Task: estimate the ML-r²SCAN result for NbON (space group P-1) (at 300 K).
Answer: lattice thermal conductivity κ_pure of isotopically pure material 14.6 W/mK

Q: What does ML-r2SCAN+rVV10 give for Ag1 Ge1 La1 Te3 (space group P2₁/m) (at 300 kelvin)?
A: The lattice thermal conductivity κ_pure of isotopically pure material is 0.84 W/mK.

Task: estimate the ML-r²SCAN result for Ba3Y2Cu2PtO10 (space group C2/m) (at 300 K).
Answer: lattice thermal conductivity κ_pure of isotopically pure material 4.0 W/mK

Task: estimate the ML-r²SCAN result for Cs₄RbCuSb₂ (cesium rubidium copper antimonide) (space group R-3m).
Answer: average LTC at 300 K excluding isotope scattering, from r2SCAN Boltzmann transport calculations 0.38 W/mK

Q: What does ML-r²SCAN give for O8 Si3 Sr2 (space group P-4n2)?
A: The average LTC at 300 K excluding isotope scattering, from r2SCAN Boltzmann transport calculations is 1.47 W/mK.

Q: What does ML-r²SCAN give for NaBe2(BO3)F2 (space group Cm) (at 300 K)?
A: The lattice thermal conductivity κ_pure of isotopically pure material is 3.6 W/mK.

Q: What does ML-r2SCAN+rVV10 give for MgNd₂Se₄ (magnesium neodymium selenide) (space group I-42d)?
A: The average LTC at 300 K excluding isotope scattering, from r2SCAN Boltzmann transport calculations is 1.13 W/mK.

Task: estimate the ML-r2SCAN+U result for Sr2ZnCo3F12 (space group P-31m) (at 300 K).
Answer: lattice thermal conductivity κ_pure of isotopically pure material 2.62 W/mK